Estimates, from a fitted model

For each compound: ML-estimated Vickers hardness H_V [GPa]; ML-estimated elastic modulus E [GPa]; ML-estimated bulk modulus B [gigapascals]; ML-estimated Debye temperature [K]; ML-estimated thermal conductivity k [W/(m K)]
Ti$_{0.5}$W$_{0.5}$C 29.5 519 330 688 36.4
Pt(VO4)F 5.8 88 63 320 3.35
N$_3$O$_4$PTa$_4$ 15.5 304 267 450 5.1
Ag$_5$Te$_3$ 0.449 39.8 55 153 0.61
Zr0.49Y0.51O1.926 12.1 229 168 582 2.39
Ti$_{0.7}$V$_{0.3}$S$_2$ 2.00 64 48.4 323 3.60
Cu$_{1.1}$Pt$_{0.83}$Pd$_{0.126}$Cs$_{0.014}$Sb$_{0.97}$S$_{2.96}$ 1.89 62 56 239 1.48
Pd0.96Pt0.02Tb0.15Bi0.87Ag0.03Se0.94S0.02 2.83 73 83 180 4.39